# Values estimated by a neural network for known or invented materials (not calculations)

Calculations on Rb₆Li₂InGaTe₁₃ (space group P2₁/c, #14) with ML-r2SCAN+rVV10 yield an average electron effective mass of 1.13 m0.